| compound | symmetry | case | theory | remark | result |
|---|---|---|---|---|---|
| H8La7NbSi7 | Cmcm | - | ML-vdW-DF-cx | - | formation enthalpy -0.67 eV atom⁻¹ |
| Ge2Pd15 | R-3 | - | ML-r2SCAN+rVV10 | - | incompressibility 187 GPa |
| O12RhRu2Sr6 | C2/m | neutral oxygen vacancy, O-rich | ML-r²SCAN | - | E_form 3.50 eV |
| GdKSeTe | R3m | - | ML-r²SCAN | - | formation enthalpy -1.82 eV atom⁻¹ |
| RbDyMnTe4W3Se6 | R3m | temperature: 300 | ML-r2SCAN+rVV10 | - | Tr(κ_L)/3 of the isotopically pure material at 300 K (BTE, r2SCAN functional) 2.32 W/mK |
| CoGaIn2O6 | R3 | - | ML-r²SCAN | - | incompressibility 203 GPa |
| K2CaY2Te5 | P1 | - | ML-HSE | - | estimated energy gap 1.98 eV |
| a-SiO2-Ta2O5 (25 mol% Ta2O5, balance SiO2) | - | - | ML-r²SCAN | a learned potential made the glass | per-atom formation energy -2.92 eV atom⁻¹ |
| GaN–a-Hf0.6Ta0.4O2.2 interface | - | - | ML-r2SCAN with hybrid band edges | a learned potential made the glass; this method failed a lab check | conduction band offset (Hf0.6Ta0.4O2.2 relative to GaN) 1.59 eV |
| SrAgAs | C2/m | - | ML-r2SCAN and r2SCAN+rVV10 | - | ε_s 20.2 |
| NiZn/Ge (001) contact | - | - | ML-r2SCAN with HSE06 band edges | this method failed a lab check | n-type Schottky barrier 0.53 eV |
| Gd2O2Sb | Cmce | - | ML-r²SCAN | - | shear modulus 34.5 GPa |
| CMo2Nb3Si3 | P63/mcm | (10-11) surface | an ML model of the study of adsorption in HSE06+D4 (starting from r2SCAN's structures) | - | HSE06+D4 adsorption energy of oxygen -1.67 eV |
| Pd(001) on PbO(001) (litharge structure) | - | - | ML-r2SCAN+rVV10 with HSE06 band edges | - | n-type Schottky barrier 0.94 eV |
| crystalline V3MoC4 on amorphous Al2O3 | - | - | ML-r²SCAN | a learned potential made the glass | unrelaxed work of separation 0.82 J/m2 |
| Al3Ir | P63/mmc | aluminum–iridium anti-site defect pair, charge: 0 | ML-r²SCAN | - | defect formation energy E_form of a closely spaced antisite pair 1.76 eV |
| a-(P2O5)0.233(PbO)0.387(ZrO2)0.28(La2O3)0.1 | - | - | ML-r2SCAN+rVV10 | a learned potential made the glass | density (d) 5.58 g/cc |
| Ag(001) on LiYF4(112) (scheelite structure) | - | - | ML-r2SCAN+rVV10 with HSE06 band edges | - | n-type Schottky barrier 3.87 eV |
| bilayer SrCl2O4 | - | - | ML-r2SCAN+rVV10 | this method failed a lab check | work of separation W_sep 0.317 J/m2 |
| R-3c GaBO3(10-14) on Pm-3m BaSnO3(110) | - | - | ML-r2SCAN+rVV10 with HSE06 band edges | - | valence band discontinuity ΔE_v (positive if higher in GaBO3) -0.48 eV |
| Br4FeRb | Pnna | - | ML-HSE | - | ion-clamped dielectric constant 3.12 |
| body-centered cubic Pt | - | Nb as a dilute alloying solute | ML-r²SCAN | - | enthalpy of dissolution of the solute from its elemental form -3.54 eV |
| Ag3Al2Zn | Imma | - | ML-r²SCAN | - | bare plasma frequency ω_pl 6.73 eV |
| AuLa2O3 | P-3m1 | (10-13) surface | ML-r2SCAN+rVV10 | - | surface energy σ 0.83 J/m2 |
| NbO4Zr | P21/c | (011) surface | ML-RPBE | - | RPBE-calculated nitrogen adsorption energy ΔE_N* -0.36 eV |
| C30H44S4 | P-1 | - | ML-r2SCAN and r2SCAN+rVV10 | - | ε_s 3.83 |
| La | P63/mmc | Zr as a dilute alloying solute | ML-r²SCAN | - | enthalpy of dissolution of the solute from its elemental form 0.65 eV |
| junction between GaSb0.875As0.125 and InSb0.5P0.5 on InAs(110) | - | - | ML-HSE06+SOC | this method failed a lab check | conduction band discontinuity ΔE_c (positive if higher in InP0.5Sb0.5) -0.18 eV |
| junction between La0.5Y0.5Al0.5In0.5O3 and PbGeO3 on NdGaO3(001) | - | - | an ML model of a dielectric-dependent hybrid+SOC | this method failed a lab check | valence band discontinuity ΔE_v (positive if higher in La0.5Y0.5Al0.5In0.5O3) -1.03 eV |
| Rh2Ni11Co7 | I4/mmm | (101) surface | ML-r²SCAN | - | surface energy σ 2.46 J/m2 |
| BCl2KO3Zn2 | R32 | sulfur replacing chlorine | ML-HSE | further charges may be stable | (0/1−) level relative to the valence band maximum 3.02 eV |
| Mn3Co4Al | Fmmm | - | ML-r²SCAN | - | bare plasma frequency ω_pl 2.85 eV |